# Estimates from a network trained on simulations for real and hypothetical materials (not simulated directly)

At the ML model of a dielectric-dependent hybrid+SOC level, a SrTiO3/Sr0.5Pb0.5TiO3 heterostructure on BaSn0.5Ti0.5O3(001) (remark: this method failed a lab check) shows a ΔE_v (SrTiO3 relative to Sr0.5Pb0.5TiO3) of -0.6 eV.
At the ML-hybrid DFT (HSE06) level, Ca4Sc6O13 in No. 38 shows an electronic dielectric constant of 3.8.
According to an ML model of a learned potential, amorphous Sb16As6Te78 has a specific mass of 6.0 g cm⁻³.
According to ML-hybrid DFT (HSE06), FeCd3In8Sn4As16 in I-4m2 has an estimated bandgap of 0.2 eV.
At the ML-DFT (r2SCAN) level, dilute-limit Ba incorporation in face-centered cubic gold shows a solution energy referenced to the solute's elemental chemical potential of -0.3 eV.
According to ML-DFT (r2SCAN), Sn5Sb2 in No. 166 has an estimated bandgap of 0.0 eV.
According to ML-r2SCAN+rVV10 with HSE06 band edges, In2O3 (0001) (corundum type) covered by Pb (001) has a barrier height Φ_Bn of -0.4 eV.
At the ML-r2SCAN+rVV10 level, Zn(ClO3)2 in No. 1 shows a hole effective mass m_h* of 5 m_e.